formula & space group & system & method & remark & VBM depth below vacuum [eV] \\
\hline
Hf5Ti5Mn4Sn6O30 & P-1 & (1-10) face & ML-r2SCAN & - & 4.77 \\
TlAgZn2Te2S6 & I222 & (011) face & ML-r2SCAN & - & 5.36 \\
Ag2GeTe2S & Cmc21 & (100) face & ML-r2SCAN+rVV10 & - & 5.14 \\
KV2O4F & Pmmn & (001) face & ML-r2SCAN & - & 3.06 \\
BaGe(BO3)2 & R-3 & (0001) face & ML-r2SCAN & - & 3.69 \\
ErBiO3 & P-1 & (010) surface & ML-r2SCAN & 4f levels left out & 5.03 \\
NiSiO3 & R-3 & (0001) face & ML-r2SCAN+U+rVV10 & - & 5.48 \\
Hf2S5 & Pmma & (001) surface & ML-r2SCAN+rVV10 & - & 6.14 \\